# Learned estimates of DFT results for real and hypothetical materials (not calculations)

Within ML-r²SCAN, Li₂ZrCoH₈ (space group P3̄m1, #164) is found to have an atomisation energy per atom of 3.03 eV/atom.
MgSnAs₂ (space group P3m1, #156) was studied in ML-r²SCAN+rVV10, where its atomisation energy per atom equals 3.16 eV/atom.
Li₄Zn₂AlNbS₈ (space group P4̄2m, #111) was studied in ML-r²SCAN, where its atomisation energy per atom equals 3.90 eV/atom.
Within ML-r²SCAN, Ca₆Sn₃Ir₆Ru₁₆ (space group Immm, #71) is found to have an atomisation energy per atom of 5.51 eV/atom.
Within ML-r²SCAN+rVV10, La₄BrCl₃ (space group R3̄m, #166) is found to have an atomisation energy per atom of 4.72 eV/atom.
Within ML-r²SCAN, TiZn₂Ru₁₀W (space group C2, #5) is found to have an atomisation energy per atom of 5.69 eV/atom.
Zn₄S₃Se (space group Pmn2₁, #31) was studied in ML-r²SCAN, where its atomisation energy per atom equals 3.12 eV/atom.
Within ML-r²SCAN, V₆CrNi (space group I4/mmm, #139) is found to have an atomisation energy per atom of 4.57 eV/atom.
Within ML-r²SCAN, Sr₃Ac₂UN₆ (space group C2/m, #12) is found to have an atomisation energy per atom of 5.20 eV/atom.
Within ML-r²SCAN, Sc3Cu8Sb (space group R3m) is found to have an atomisation energy per atom of 4.10 eV/atom.
Zr₃TiAgSe₅ (space group C2/m, #12) was studied in ML-r²SCAN+rVV10, where its atomisation energy per atom equals 5.21 eV/atom.
NiCoGa4 (space group F222) was studied in ML-r²SCAN+rVV10, where its atomisation energy per atom equals 3.86 eV/atom.
Within ML-r²SCAN, Y₂₁Si₁₂TeCS₄ (space group R3, #146) is found to have an atomisation energy per atom of 5.37 eV/atom.
Within ML-r²SCAN, Co₅AuGe (space group Cmmm, #65) is found to have an atomisation energy per atom of 4.34 eV/atom.
Ge8H18N3OP (space group P-1) was studied in ML-r²SCAN+rVV10, where its atomisation energy per atom equals 3.22 eV/atom.
Within ML-r²SCAN, Rh2ZnP (space group C2/m) is found to have an atomisation energy per atom of 4.50 eV/atom.
Within ML-r²SCAN, BaPt₃Si (space group P4mm, #99) is found to have an atomisation energy per atom of 5.67 eV/atom.
Ir₄NW₅ (space group P4/mmm, #123) was studied in ML-r²SCAN, where its atomisation energy per atom equals 7.60 eV/atom.
Sr₂Be₂Sn₅Te₆S₄ (space group P2₁/m, #11) was studied in ML-r²SCAN+rVV10, where its atomisation energy per atom equals 3.81 eV/atom.
Zn₈PaCu₁₈Ir₂₇ (space group Amm2, #38) was studied in ML-r²SCAN, where its atomisation energy per atom equals 5.26 eV/atom.
Within ML-r²SCAN, Sr₅GaSi₂ (space group I4/mcm, #140) is found to have an atomisation energy per atom of 3.08 eV/atom.
ScMg₁₄Co (space group P2/m, #10) was studied in ML-r²SCAN, where its atomisation energy per atom equals 1.98 eV/atom.
Within ML-r²SCAN, Rh2PdAlSi2 (space group Pnma) is found to have an atomisation energy per atom of 5.45 eV/atom.
BaSc₄In₅ (space group P4/mmm, #123) was studied in ML-r²SCAN, where its atomisation energy per atom equals 3.49 eV/atom.
KGe₆ (space group P6₃/mmc, #194) was studied in ML-r²SCAN+rVV10, where its atomisation energy per atom equals 3.63 eV/atom.
ScPt₇Ge₂ (space group I4/mmm, #139) was studied in ML-r²SCAN, where its atomisation energy per atom equals 5.88 eV/atom.
Ga₈Ag₄IrRh (space group Pm, #6) was studied in ML-r²SCAN, where its atomisation energy per atom equals 3.48 eV/atom.
SrIrO5 (space group P-1) was studied in ML-r²SCAN, where its atomisation energy per atom equals 4.60 eV/atom.
SrB₂S₄ (space group R3̄c, #167) was studied in ML-r²SCAN+rVV10, where its atomisation energy per atom equals 4.95 eV/atom.
BaTaCN (space group P4/nmm) was studied in ML-r²SCAN+rVV10, where its atomisation energy per atom equals 6.56 eV/atom.
AlPbVO₆ (space group P312, #149) was studied in ML-r²SCAN, where its atomisation energy per atom equals 5.23 eV/atom.
Ca₃ZnGe₃ (space group C2/m, #12) was studied in ML-r²SCAN, where its atomisation energy per atom equals 3.41 eV/atom.